- TiKOF3 (space group C2): ML-r2SCAN meta-GGA valence-band hole effective mass 7 m_0